Machine-learning estimates for possibly hypothetical materials (not calculations):

Calculations on TiSn [Cmcm] with ML-r2SCAN meta-GGA yield a rigidity modulus of 34.4 GPa.